Surrogate-model predictions

compound, functional, W_sep [J/m²]
tetragonal MgAs4(101)/tetragonal WO3(001) junction, ML-predicted r2SCAN+rVV10, 0.77
Fm-3m Au(111) on Fm-3m NdSe(100), ML-predicted r2SCAN+rVV10, 1.88